Approximate values from a learned model (not calculations):

We ran ML-r²SCAN on melt-quenched amorphous W0.72Ta0.28O1.26N1.07 (remark: a learned potential made the glass) and found that its static dielectric constant is 19.8. When a (100) slab of Ca3Zn3Ni12Ge2Pt6 (space group Cmmm, orthorhombic) is calculated with ML-r²SCAN, the work function is 4.15 eV.